Formula  Space group  Functional  Result
V4Zn  Fdd2  ML-r²SCAN  interband imaginary permittivity ε″ at 0.75 eV 64
monoclinic Ag$_8$Ti$_3$Sc$_9$Sb$_4$  C2/m, monoclinic  ML-r²SCAN+rVV10  elastic constant C$_{12}$ 65 GPa